A fitted model's guesses for real and hypothetical materials (not simulated directly).

| formula | symmetry | theory | result |
|---|---|---|---|
| AgMg2ScSe4 | Pmn21 | ML-r2SCAN | electronic permittivity by r2SCAN 5.17 |
| Rb2SrLa2Rh2Se8 | R-3m | ML-r2SCAN | electronic permittivity by r2SCAN 7.58 |
| AgMg3InS5 | P1 | ML-r2SCAN | electronic permittivity by r2SCAN 4.57 |
| Rb4Bi2MnCl12 | R-3m | ML-r2SCAN+U+rVV10 and HSE06 | electronic permittivity 3.06 |
| Ca3La6In2Ge9Te24 | R3m | ML-r2SCAN | electronic permittivity 14.4 |
| CsAs8SeS7 | P-1 | ML-r2SCAN | electronic permittivity by r2SCAN 5.57 |
| NdAlF6 | R-3 | ML-r2SCAN | electronic permittivity by r2SCAN 2.10 |
| RbPC2 | I-42d | ML-HSE06 | electronic permittivity 4.12 |
| Sr3BiAlO6 | P21/c | ML-r2SCAN | electronic permittivity 4.01 |
| KLiSnSe2 | P21/c | ML-HSE06 | electronic permittivity 5.58 |
| NaAuAl2O4 | P-6m2 | ML-r2SCAN | electronic permittivity by r2SCAN 5.00 |
| pyrochlore-type Pd2In2O7 | - | ML-r2SCAN | electronic permittivity 8.01 |
| La3Al5O12 | P4212 | ML-HSE06 | electronic permittivity 3.38 |
| RbBaTaS4 | Pnma | ML-r2SCAN and r2SCAN+rVV10 | electronic permittivity 4.25 |
| RaNiGe2O6 | R3 | ML-HSE06, on the structure from r2SCAN+U | electronic permittivity 3.69 |
| Al31VO48 | R3 | ML-HSE06 | electronic permittivity 3.07 |
| ZnGeTeO6 | P-31c | ML-r2SCAN | electronic permittivity by r2SCAN 3.91 |
| Hf2FeCo3F16 | P4/m | ML-HSE06 | electronic permittivity 2.26 |
| Y2Sc4Si6O21 | P21/c | ML-r2SCAN | electronic permittivity 3.28 |
| Mg3Mo2O8(SO3) | P-1 | ML-HSE06 | electronic permittivity 3.32 |
| Bi2MgGeO6 | P21/c | ML-HSE06 | electronic permittivity 5.42 |
| SbF3 | Ama2 | ML-r2SCAN | electronic permittivity 2.71 |
| Tb2Tl2TeO3 | Immm | ML-r2SCAN and r2SCAN+rVV10 | electronic permittivity 7.64 |
| Y4Al2CS7 | P21/c | ML-r2SCAN | electronic permittivity by r2SCAN 6.61 |